DyCrO4 (I41/amd) by ML-r2SCAN (remark: 4f levels left out) -> predicted band gap 0.1 eV
NaMg2InTe4 (I-42m) by ML-r2SCAN+rVV10 -> predicted band gap 2.2 eV